Estimates for ideal, clean interfaces

Q: What does ML-r2SCAN+rVV10 give for cubic GaSb(110) on top of orthorhombic BeO$_{2}$H$_{2}$(001)?
A: The work of separation is 0.46 J/m².

Task: estimate the ML-r2SCAN+rVV10 result for cubic BaNbO$_{3}$(110) on top of rhombohedral SrCN$_{2}$(11$\bar{2}$0) (remark: this method failed a lab check: work of separation).
Answer: work of separation 1.22 J/m²

Q: What does ML-r2SCAN+rVV10 give for trigonal Ti$_{2}$O(10$\bar{1}$0) on top of GaSe(0001) [P$\bar{6}$m2] (remark: this method failed a lab check: work of separation)?
A: The work of separation is 2.1 J/m².

Task: estimate the ML-r2SCAN+rVV10 result for Pd(001) on BeAl2O4(100) (olivine structure) (remark: this method failed a lab check: a work of adhesion's change between two substrates).
Answer: work of separation 1.73 J/m²

Task: estimate the ML-r2SCAN+rVV10 result for tetragonal SnF$_{4}$(001) on top of cubic ZnSe(100).
Answer: work of separation 0.52 J/m²

Q: What does ML-r2SCAN+rVV10 give for P4/mbm YB4(001) on I-42d SiO2(110) (remark: this method failed a lab check: work of separation)?
A: The work of separation is 3.11 J/m².

Task: estimate the ML-r2SCAN+rVV10 result for Fd-3m TiW(100) [bcc (100)] on Pnma BaI2(001) (remark: this method failed a lab check: work of separation).
Answer: work of separation 0.83 J/m²

Task: estimate the ML-r2SCAN+rVV10 result for Pm-3m Pd3Sn(111) on R-3c IrF3(0001) (remark: this method failed a lab check: work of separation).
Answer: work of separation 1.67 J/m²

Q: What does ML-r2SCAN+rVV10 give for orthorhombic Bi$_{2}$MoO$_{6}$(110) on top of cubic ZnSe(100)?
A: The work of separation is 0.55 J/m².

Q: What does ML-r2SCAN+rVV10 give for a NiAl(110) coating on IrSi(011) (remark: this method has passed no lab check, and failed one on pairs that react)?
A: The work of separation is 2.92 J/m².

Task: estimate the ML-r2SCAN+rVV10 result for Os(0001) on HfO2(001) (tetragonal zirconia structure) (remark: this method failed a lab check: a work of adhesion's change between two substrates).
Answer: work of separation 1.57 J/m²

Task: estimate the ML-r2SCAN+rVV10 result for trigonal Ta$_{2}$C(01$\bar{1}$1) on top of hexagonal Be(0001).
Answer: work of separation 3.38 J/m²

Task: estimate the ML-r2SCAN+rVV10 result for Ni(001) on LaScO3(010) (orthorhombic perovskite structure) (remark: this method failed a lab check: a work of adhesion's change between two substrates).
Answer: work of separation 1.69 J/m²

Task: estimate the ML-r2SCAN+rVV10 result for orthorhombic SrSnO$_{3}$(001) on top of orthorhombic LaInO$_{3}$(100).
Answer: work of separation 2.8 J/m²

Task: estimate the ML-r2SCAN+rVV10 result for I-42m Ag2ZnSnS4(001) on I41/amd TiO2(112).
Answer: work of separation 0.47 J/m²

Task: estimate the ML-r2SCAN+rVV10 result for cubic CoSi$_{2}$(111) on top of hexagonal Re(10$\bar{1}$1).
Answer: work of separation 4.7 J/m²

Task: estimate the ML-r2SCAN+rVV10 result for a Mg(0001) coating on layered boron nitride-structured BN(0001) (remark: this method failed its lab check).
Answer: work of separation 0.23 J/m²

Q: What does ML-r2SCAN+rVV10 give for Pnma NiGe(101) on P63/mmc NiSb(0001)?
A: The work of separation is 3.24 J/m².

Task: estimate the ML-r2SCAN+rVV10 result for Cu(111) on PbF2(110) (fluorite structure) (remark: this method failed a lab check: a work of adhesion's change between two substrates).
Answer: work of separation 0.51 J/m²

Task: estimate the ML-r2SCAN+rVV10 result for cubic Ir(100) on top of orthorhombic YGe$_{3}$(021).
Answer: work of separation 4.4 J/m²

Q: What does ML-r2SCAN+rVV10 give for orthorhombic PtGe$_{2}$(110) on top of cubic PdCu$_{3}$(110)?
A: The work of separation is 2.84 J/m².

Task: estimate the ML-r2SCAN+rVV10 result for cubic PtAl(110) on top of cubic Rh(100).
Answer: work of separation 4.22 J/m²

Q: What does ML-r2SCAN+rVV10 give for W(111) [Pm$\bar{3}$n] on top of monoclinic Ir$_{4}$Si$_{5}$(001)?
A: The work of separation is 5.75 J/m².

Task: estimate the ML-r2SCAN+rVV10 result for cubic NbN(100) on top of cubic Cu$_{3}$VSe$_{4}$(110) (remark: this method failed a lab check: work of separation).
Answer: work of separation 0.97 J/m²

Q: What does ML-r2SCAN+rVV10 give for cubic Li$_{2}$S(111) on top of tetragonal LuPO$_{4}$(100)?
A: The work of separation is 0.54 J/m².

Task: estimate the ML-r2SCAN+rVV10 result for P-6m2 MoC(11-20) on Fm-3m Ni(110).
Answer: work of separation 3.85 J/m²

Q: What does ML-r2SCAN+rVV10 give for tetragonal MgF$_{2}$(100) on top of SiC(100) [F$\bar{4}$3m]?
A: The work of separation is 0.77 J/m².

Task: estimate the ML-r2SCAN+rVV10 result for tetragonal YSi$_{2}$(001) on top of cubic Ba$_{3}$SnO(100).
Answer: work of separation 1.64 J/m²

Task: estimate the ML-r2SCAN+rVV10 result for P63/mmc Sr(10-11) on Fm-3m Ir(110).
Answer: work of separation 3.19 J/m²

Task: estimate the ML-r2SCAN+rVV10 result for orthorhombic PdGe(101) on top of orthorhombic Cu$_{3}$Sn(021).
Answer: work of separation 2.26 J/m²

Q: What does ML-r2SCAN+rVV10 give for Pm-3m ErMg(111) on Fm-3m TaC(100)?
A: The work of separation is 2.48 J/m².

Task: estimate the ML-r2SCAN+rVV10 result for a Ca(001) coating on V-terminated V$_{3}$Si(001) (remark: this method has passed no lab check, and failed one on pairs that react).
Answer: work of separation 2.01 J/m²